Approximate values from a learned model

compound; symmetry; method; band gap Eg including spin-orbit coupling (r2SCAN) [eV]
Ba₂Bi₂MgO₁₂Zr₃; R3̄m; ML-r2SCAN+SOC; 2.9
AsNb₃Rb₄S₁₂; P2₁2₁2₁; ML-r2SCAN+SOC; 1.6